At the ML-r²SCAN level, the interface between VN and AlN (10-10) shows a γ<sub>int</sub> of 1.88 J/m². According to ML-r²SCAN, the interface between NbRh<sub>3</sub> and GaSb (110) has a γ<sub>int</sub> of 0.51 J/m². According to ML-r²SCAN, the interface between IrGa and InGaAs<sub>2</sub> (001) has a γ<sub>int</sub> of 0.78 J/m². According to ML-r²SCAN, the interface between NiSb and Ge (111) has a γ<sub>int</sub> of 0.63 J/m². According to ML-r²SCAN, PdSb on ZnO(0001) has a γ<sub>int</sub> of 1.18 J/m². According to ML-r²SCAN, the interface between ScAl<sub>3</sub> and InP (110) has a γ<sub>int</sub> of 0.41 J/m². At the ML-r²SCAN level, the interface between ZrVSi and F-terminated diamond (111) shows a γ<sub>int</sub> of -4.16 J/m². According to ML-r²SCAN, the interface between ErSb and Si (111), with segregated Se has a γ<sub>int</sub> of 0.35 J/m². At the ML-r²SCAN level, NbO on InAlAs2(110) shows a γ<sub>int</sub> of -0.49 J/m². At the ML-r²SCAN level, the interface between Hf<sub>2</sub>Au and c-BN (001) shows a γ<sub>int</sub> of 2.20 J/m². At the ML-r²SCAN level, the interface between AuGa and AlSb (110) shows a γ<sub>int</sub> of 0.49 J/m². According to ML-r²SCAN, the interface between TiB<sub>2</sub> and AlN (000-1) has a γ<sub>int</sub> of 2.42 J/m².